Values estimated by a neural network for possibly hypothetical materials

ML-r²SCAN run on AlCr4Te4 [#87] finished: plasma frequency = 1.58 eV
ML-r²SCAN run on Er2AuGa [#123] finished: plasma energy in r2SCAN = 4.31 eV
ML-r2SCAN+U run on FLa4Mn5O15 [#123] finished: plasma frequency = 2.89 eV
ML-r²SCAN run on Ra2Mg4Sn3Bi [#115] finished: plasma frequency = 3.90 eV
ML-r2SCAN+rVV10 run on Sr2Sn2AsP [#14] finished: plasma frequency = 2.25 eV
ML-r²SCAN run on Sr4Rh3Ga [#25] finished: plasma frequency = 2.50 eV
ML-r²SCAN run on Zr4Ti3V2Ga6 [Cm] finished: plasma frequency = 1.70 eV
ML-r²SCAN run on Ti2Al3C4 [P63/mmc] finished: plasma frequency = 3.38 eV